Surrogate-model predictions for known or invented materials:

La solute in Al at 800 K; ML-r2SCAN; Gibbs free energy of grain boundary segregation -1.79 eV
P in Cu at 700 K; ML-r2SCAN; Gibbs free energy of grain boundary segregation -0.85 eV
Nb solute in Ru at 400 K; ML-r2SCAN; Gibbs free energy of grain boundary segregation -0.33 eV
Cr solute in Co at 600 K; ML-r2SCAN; Gibbs free energy of grain boundary segregation -0.20 eV
Se solute in Al at 700 K; ML-r2SCAN; Gibbs free energy of grain boundary segregation -0.88 eV
Tl solute in Al at 800 K; ML-r2SCAN; Gibbs free energy of grain boundary segregation -0.74 eV
C solute in Rh at 400 K; ML-r2SCAN; Gibbs free energy of grain boundary segregation -0.79 eV
B solute in Ni at 850 K; ML-r2SCAN; Gibbs free energy of grain boundary segregation -1.58 eV
Tl in Pt at 650 K; ML-r2SCAN; Gibbs free energy of grain boundary segregation -0.44 eV
Nb solute in Al at 450 K; ML-r2SCAN; Gibbs free energy of grain boundary segregation -0.39 eV
F in Ag at 600 K; ML-r2SCAN; Gibbs free energy of grain boundary segregation -0.61 eV
Pd in hcp Co at 650 K; ML-r2SCAN; Gibbs free energy of grain boundary segregation -0.26 eV
In solute in Al at 400 K; ML-r2SCAN; Gibbs free energy of grain boundary segregation -0.52 eV
Mg solute in Ir at 600 K; ML-r2SCAN; Gibbs free energy of grain boundary segregation -0.41 eV
Ni solute in Mo at 600 K; ML-r2SCAN; Gibbs free energy of grain boundary segregation -1.22 eV
Sn solute in Ru at 600 K; ML-r2SCAN; Gibbs free energy of grain boundary segregation -0.70 eV
Zr solute in Al at 900 K; ML-r2SCAN; Gibbs free energy of grain boundary segregation -0.42 eV
Sc solute in Ir at 650 K; ML-r2SCAN; Gibbs free energy of grain boundary segregation -0.60 eV
Zn in Ta at 500 K; ML-r2SCAN; Gibbs free energy of grain boundary segregation -0.80 eV
Li in Cu at 750 K; ML-r2SCAN; Gibbs free energy of grain boundary segregation -0.23 eV
Pt solute in Ti at 600 K; ML-r2SCAN; Gibbs free energy of grain boundary segregation -0.42 eV
Sr solute in Ag at 550 K; ML-r2SCAN; Gibbs free energy of grain boundary segregation -0.92 eV
K in hcp Co at 750 K; ML-r2SCAN; Gibbs free energy of grain boundary segregation -1.73 eV
I solute in Ag at 700 K; ML-r2SCAN; Gibbs free energy of grain boundary segregation -0.61 eV
P in Ni at 650 K; ML-r2SCAN; Gibbs free energy of grain boundary segregation -1.03 eV
F solute in Pt at 750 K; ML-r2SCAN; Gibbs free energy of grain boundary segregation -0.60 eV
Au in Ti at 700 K; ML-r2SCAN; Gibbs free energy of grain boundary segregation -0.34 eV
Nb solute in Ti at 400 K; ML-r2SCAN; Gibbs free energy of grain boundary segregation -0.25 eV
Cr solute in Ag at 900 K; ML-r2SCAN; Gibbs free energy of grain boundary segregation -0.03 eV
Mn in Co at 600 K; ML-r2SCAN; Gibbs free energy of grain boundary segregation -0.25 eV
I solute in Ni at 450 K; ML-r2SCAN; Gibbs free energy of grain boundary segregation -1.35 eV
In solute in Ti at 550 K; ML-r2SCAN; Gibbs free energy of grain boundary segregation -0.23 eV